Learned estimates of DFT results for known or invented materials (not calculations):

- cubic LaN(100) grown on cubic PbSe(100): ML-r²SCAN+rVV10 with HSE06 band edges valence offset (film less substrate) -0.3 eV
- (111) Au1 Bi1 Te2 surface [Pnma]: ML-r2SCAN ionization potential 4.9 eV
- tetragonal Hf5Te4(110) on a trigonal Ge2Sb2Te5(0001) substrate: ML-r²SCAN+rVV10 with HSE06 band edges (remark: this method failed a lab check) electron barrier -0.1 eV
- C5H14Sb2O7Nb2V [P21]: ML-HSE06 predicted band gap 2.9 eV
- B2O3–Sc2O3 glass (57 mol% B2O3, 43 mol% Sc2O3): ML-r²SCAN+rVV10 (remark: a learned potential made the glass) Young's modulus 85 GPa
- AlxGa1−xAs (x = 0.375)/In0.0625Al0.1875Ga0.75As interface on GaAs(110): ML-HSE06 + spin-orbit coupling (remark: this method failed a lab check) hole barrier from the first layer into the second -0.1 eV
- Mn4GaC2P [P-6m2]: ML-r2SCAN mean linear thermal expansion at 300 K 11 ppm/K
- (100) silver arsenide surface [I-43d]: ML-RPBE adsorption energy of C by RPBE 4.2 eV
- In0.75Al0.25As0.1875P0.8125/InxGa1−xP (x = 0.25) interface on In0.25Ga0.75As(001): ML-HSE06 + spin-orbit coupling (remark: this method failed a lab check) hole barrier from the first layer into the second -0.2 eV
- Cu1 In1 S4 Si1 [Cmcm], at 300 kelvin: ML-r2SCAN isotopically pure lattice thermal conductivity 5 W/(m K)
- Lu2 O6 W1 [P212121], As_W, under the most favorable growth conditions for the defect: ML-r²SCAN with HSE06 band edges (remark: further charges may be stable) formation energy with Fermi level in mid gap 0.9 eV
- SiO2–Al2O3–Y2O3 glass (75.8 mol% SiO2, 13.7 mol% Al2O3, 10.6 mol% Y2O3): ML-r²SCAN+rVV10 (remark: a learned potential made the glass) Young's modulus 82 GPa
- Ca1 Pd1 Si1 [Pbcm]: ML-r2SCAN bulk modulus 87 GPa
- N1 Sb1 Sr4 Te1 [I4mm]: ML-r²SCAN+rVV10 (remark: without LO-TO splitting) highest zone-center phonon frequency 340 cm⁻¹
- Mn1 Si2 Zr2 [C2/m]: ML-r2SCAN shear modulus 97 GPa
- K1 Na1 O12 V2 W2 [Pc]: ML-r2SCAN hole mass 5 m_e